Neural-network predictions for possibly hypothetical materials (not first-principles results)

Calculations on Cu$_{2}$Mg$_{7}$Y$_{3}$ (R$\bar{3}$m) with ML-r2SCAN yield a root-mean-square Fermi velocity of 4.00 ×10⁵ m/s.

Calculations on Y$_{8}$Cr$_{4}$Ho (I4/mmm) with ML-r2SCAN yield a root-mean-square Fermi velocity of 1.85 ×10⁵ m/s.

With ML-r2SCAN, we obtain for Ti5AuZn2 (I4/mmm) a root-mean-square Fermi velocity of 2.92 ×10⁵ m/s.

Calculations on Ba3Sr3Au4 (Amm2) with ML-r2SCAN yield a root-mean-square Fermi velocity of 2.97 ×10⁵ m/s.

With ML-r2SCAN, we obtain for Mg$_{3}$BaGe$_{2}$ (C2/m) a root-mean-square Fermi velocity of 4.00 ×10⁵ m/s.

With ML-r2SCAN, we obtain for Pd$_{3}$La$_{2}$SeGe$_{4}$ (P$\bar{4}$m2) a root-mean-square Fermi velocity of 5.23 ×10⁵ m/s.

Calculations on Ir$_{2}$Co$_{3}$InZn$_{10}$V (C2/m) with ML-r2SCAN yield a root-mean-square Fermi velocity of 3.26 ×10⁵ m/s.

With ML-r2SCAN, we obtain for Ag$_{10}$Ga$_{6}$Sc$_{2}$Ca$_{13}$ (P4mm) a root-mean-square Fermi velocity of 3.59 ×10⁵ m/s.

Calculations on Mn$_{8}$NbZr$_{3}$ (Cm) with ML-r2SCAN yield a root-mean-square Fermi velocity of 1.70 ×10⁵ m/s.

Calculations on Sc$_{3}$YGe$_{3}$ (R$\bar{3}$) with ML-r2SCAN yield a root-mean-square Fermi velocity of 2.51 ×10⁵ m/s.

Calculations on Ga$_{8}$In$_{6}$Pd (R$\bar{3}$) with ML-r2SCAN yield a root-mean-square Fermi velocity of 8.4 ×10⁵ m/s.

Calculations on Mg$_{3}$Au$_{5}$ (Cmmm) with ML-r2SCAN yield a root-mean-square Fermi velocity of 11.6 ×10⁵ m/s.

With ML-r2SCAN, we obtain for Bi2Cu2Au (P4/mbm) a root-mean-square Fermi velocity of 8.3 ×10⁵ m/s.

Calculations on Ca$_{2}$Zn$_{3}$Si$_{5}$GeRh$_{7}$ (P$\bar{4}$m2) with ML-r2SCAN yield a root-mean-square Fermi velocity of 4.73 ×10⁵ m/s.

Calculations on Pt$_{3}$Pd$_{2}$Nd (P6/mmm) with ML-r2SCAN yield a root-mean-square Fermi velocity of 4.92 ×10⁵ m/s.

Calculations on Cr2NiIr9 (P4/mmm) with ML-r2SCAN yield a root-mean-square Fermi velocity of 4.66 ×10⁵ m/s.

Calculations on Ga$_{5}$Ca$_{4}$As (Amm2) with ML-r2SCAN+rVV10 yield a root-mean-square Fermi velocity of 5.20 ×10⁵ m/s.

With ML-r2SCAN, we obtain for La$_{3}$MgSi$_{8}$Ni$_{10}$ (P1) a root-mean-square Fermi velocity of 3.21 ×10⁵ m/s.

Calculations on SnCo$_{4}$As$_{3}$ (Pm) with ML-r2SCAN yield a root-mean-square Fermi velocity of 3.27 ×10⁵ m/s.

With ML-r2SCAN, we obtain for Ag6Bi2Te (Immm) a root-mean-square Fermi velocity of 7.30 ×10⁵ m/s.

Calculations on AgMn$_{2}$N (C2/m) with ML-r2SCAN yield a root-mean-square Fermi velocity of 3.59 ×10⁵ m/s.

With ML-r2SCAN, we obtain for AgPd$_{3}$Ge (Pbcm) a root-mean-square Fermi velocity of 6.10 ×10⁵ m/s.

Calculations on La9Y3Bi12Pt8 (Cmcm) with ML-r2SCAN yield a root-mean-square Fermi velocity of 3.74 ×10⁵ m/s.

Calculations on FeCo$_{2}$Ti$_{2}$ (Immm) with ML-r2SCAN yield a root-mean-square Fermi velocity of 2.72 ×10⁵ m/s.

With ML-r2SCAN, we obtain for ScB$_{2}$ (P$\bar{6}$m2) a root-mean-square Fermi velocity of 6.15 ×10⁵ m/s.

With ML-r2SCAN, we obtain for CaMgRhGa2 (P4/mmm) a root-mean-square Fermi velocity of 5.12 ×10⁵ m/s.

Calculations on ordered Hf$_{0.75}$Zr$_{0.125}$Ti$_{0.125}$ (Amm2) with ML-r2SCAN yield a root-mean-square Fermi velocity of 4.03 ×10⁵ m/s.

Calculations on Pd$_{6}$Ir$_{5}$W (Cmmm) with ML-r2SCAN yield a root-mean-square Fermi velocity of 3.54 ×10⁵ m/s.

Calculations on Mn$_{3}$Hf$_{2}$Ti$_{3}$ (Pbam) with ML-r2SCAN yield a root-mean-square Fermi velocity of 2.58 ×10⁵ m/s.

Calculations on Co4GePt4 (Amm2) with ML-r2SCAN yield a root-mean-square Fermi velocity of 4.29 ×10⁵ m/s.

Calculations on ordered CaIn$_{1.5}$Ga$_{0.5}$Rh (Cm) with ML-r2SCAN yield a root-mean-square Fermi velocity of 5.87 ×10⁵ m/s.

Calculations on Sc$_{2}$GeTi$_{9}$ (P4/mmm) with ML-r2SCAN yield a root-mean-square Fermi velocity of 1.68 ×10⁵ m/s.